Throughout this document, values are a machine-learned model's estimates of what the named functional would produce, not calculations or measurements. Some random noise has been added.

Next is a single Zr vacancy next to an interstitial Li atom in ZrSiO4 (remark: all defects neutral), where ML-predicted HSE06 puts the pair binding energy at 6.53 eV.
Going by ML-predicted r2SCAN, the segregation energy per atom (most stable interface position minus a position inside the semiconductor) for an extra Sc atom between lattice sites in the interfacial region of HfZn2 (relaxed from COD 7221109)/Si(001) (remark: an idealized interface) should be -2.41 eV.
According to ML-predicted r2SCAN, the separation energy per unit area (after relaxation, impurity kept on the side that minimizes the energy) for an overlayer of Ag(111) on RuO2(101) (rutile structure) with Cl at 3.1 atoms per nm² at the buried interface (remark: not checked against measurements) equals 0.4 J/m2.
For interstitial Cr attached to a vacancy decorated with four Zn on adjacent substitutional sites in germanium, we find the ML-predicted HSE06 interstitial detachment energy (cost of moving the added interstitial far from the cluster, all species neutral) to be 1.9 eV.
With the ML-predicted HSE06 functional, the interstitial binding energy (relative to the existing neutral cluster and a distant neutral interstitial, positive if bound) for a complex of one vacancy and one Sn on adjoining lattice sites in silicon with interstitial Li attached works out to about 0.94 eV.
[ML-predicted HSE06] The pair binding energy (neutral charge states, negative if unbound) for an extra Zn atom between lattice sites directly beside N occupying one O site in LaAlO3 (R-3c) is 4.2 eV.
In this work, the segregation energy (minimum dopant energy over interface sites minus its energy within the semiconductor) for H at an interstitial site at the interface between Ti2AlN and Si(110) (remark: an idealized interface) at the ML-predicted r2SCAN level is -1.98 eV.
Within the ML-predicted HSE06 approximation, the complex binding energy (sum of the two neutral formation energies minus that of the neutral pair) for a defect pair in bulk 2H-WS2 with the S monovacancy next to Ti substituting for W takes the value 0.6 eV.
For the vacancy-dopant cluster In3V in Ge after capturing a single Mn interstitial, ML-predicted HSE06 gives the interstitial binding energy (relative to the existing neutral cluster and a distant neutral interstitial, positive if bound) as 2.04 eV.
In ML-predicted HSE06, the binding energy associated with Br occupying one Ge site paired with a substitutional Sb atom at nearest-neighbour distance in germanium (remark: all defects neutral) is about 1.3 eV.
The table lists the ML-predicted r2SCAN segregation energy (dopant energy at the best interface site minus that inside the semiconductor) for the PdCu (relaxed from COD 9008813)/Ge(001) heterointerface hosting the P_Ge substitutional defect (remark: an idealized interface) as about -1.5 eV.
The ML-predicted r2SCAN number for the interface segregation energy of an extra Au atom between lattice sites at the NiGe/Si(111) interface (remark: an idealized interface) is -2.0 eV.
According to ML-predicted HSE06, the pair binding energy (neutral charge states, negative if unbound) for the nearest-neighbour pair of the Si vacancy and a single Ru atom replacing Si in silicon equals about 2.28 eV.
The total binding energy (fully separated minus clustered, neutral charge states throughout) that ML-predicted HSE06 assigns to a vacancy with two Sn and one Zn on neighbouring lattice sites in germanium is 2.72 eV.
If you need the neutral complex binding energy for the nearest-neighbour pair of B on the Ge sublattice and a single Al interstitial in SiGe (F-43m), ML-predicted HSE06 gives 1.50 eV.
The entry for zinc-blende InP containing substitutional O on the P site and an interstitial N atom as nearest neighbours records the ML-predicted HSE06 pair binding strength (energy by which the neutral pair lies below its separate neutral constituents) as about 1.1 eV.
If you need the binding energy of the added interstitial for a single Fe interstitial trapped by a complex of one vacancy and three P on adjoining lattice sites in Si (remark: all defects neutral), ML-predicted HSE06 gives about 3.62 eV.
Turning to the nearest-neighbour configuration of W substituting for Ce and the N_i defect in CeO2, the ML-predicted HSE06 binding energy (cost of moving the two defects far apart, all species neutral) amounts to about 1.3 eV.
